Surrogate-model predictions

cubic Pt(110) deposited on cubic Pb(110) | ML-predicted r2SCAN+rVV10 | work of separation: 2.94 J/m²
film of La(111) on ZrC(001) (rock salt structure) | ML-predicted r2SCAN+rVV10 (remark: this method has passed no lab check, and failed one on pairs that react) | work of separation: 2.16 J/m²
tetragonal Mo5Si3(100) deposited on tetragonal WSi2(001) | ML-predicted r2SCAN+rVV10 | work of separation: 4.22 J/m²
hexagonal Y5Si3(10-10) deposited on orthorhombic AgCuS(110) | ML-predicted r2SCAN+rVV10 (remark: this method failed a lab check: work of separation) | work of separation: 2.95 J/m²
cubic Mo3Ga(110) deposited on TaN(11-20) [P-62m] | ML-predicted r2SCAN+rVV10 | work of separation: 3.63 J/m²
rhombohedral Ni3S2(10-11) deposited on tetragonal Mo2B(211) | ML-predicted r2SCAN+rVV10 | work of separation: 3.05 J/m²
Fm-3m Cu(110) on P42/mnm TaO2(100) | ML-predicted r2SCAN+rVV10 | work of separation: 0.83 J/m²
cubic LaRh2(110) deposited on cubic Al(110) | ML-predicted r2SCAN+rVV10 | work of separation: 3.68 J/m²
hexagonal Cd(0001) deposited on rhombohedral KYS2(0001) | ML-predicted r2SCAN+rVV10 (remark: this method failed a lab check: work of separation) | work of separation: 0.27 J/m²
tetragonal VNi3(001) deposited on orthorhombic MgNb2O6(010) | ML-predicted r2SCAN+rVV10 (remark: this method failed a lab check: work of separation) | work of separation: 2.67 J/m²
trigonal SrMg2Sb2(0001) deposited on rhombohedral MoS2(0001) | ML-predicted r2SCAN+rVV10 | work of separation: 0.39 J/m²
cubic VIr3(110) deposited on tetragonal CaZnF4(001) | ML-predicted r2SCAN+rVV10 (remark: this method failed a lab check: work of separation) | work of separation: 1.29 J/m²
cubic Ti2C(111) deposited on hexagonal Pt2B(10-10) | ML-predicted r2SCAN+rVV10 | work of separation: 5.71 J/m²
Pm-3m YZn(110) on Pnma Co2Si(100) | ML-predicted r2SCAN+rVV10 | work of separation: 3.85 J/m²
orthorhombic Y3Ge4(001) deposited on hexagonal Mg(0001) | ML-predicted r2SCAN+rVV10 | work of separation: 1.41 J/m²
orthorhombic ZrSi(001) deposited on orthorhombic TiB(101) | ML-predicted r2SCAN+rVV10 | work of separation: 3.22 J/m²
R-3m Pt3Te4(0001) on P-6m2 WC(10-10) | ML-predicted r2SCAN+rVV10 | work of separation: 1.02 J/m²
hexagonal ZrB2(10-11) deposited on hexagonal SrPd5(0001) | ML-predicted r2SCAN+rVV10 | work of separation: 4.02 J/m²
hexagonal Ti3Al(10-10) deposited on tetragonal AgGaTe2(110) | ML-predicted r2SCAN+rVV10 (remark: this method failed a lab check: work of separation) | work of separation: 2.21 J/m²
cubic YIr2(110) deposited on tetragonal TiAlN2(001) [rock salt (100)] | ML-predicted r2SCAN+rVV10 | work of separation: 3.19 J/m²
hexagonal TiB2(10-12) deposited on cubic Pd3Sn(110) | ML-predicted r2SCAN+rVV10 | work of separation: 3.86 J/m²
Fm-3m Co(100) on Cmc21 SrBi2Ta2O9(100) | ML-predicted r2SCAN+rVV10 (remark: this method failed a lab check: work of separation) | work of separation: 1.91 J/m²
cubic Nb3Au(110) deposited on cubic CsPbBr3(110) | ML-predicted r2SCAN+rVV10 (remark: this method failed a lab check: work of separation) | work of separation: 1.64 J/m²
orthorhombic MoO3(100) deposited on orthorhombic YCuS2(100) | ML-predicted r2SCAN+rVV10 | work of separation: 0.6 J/m²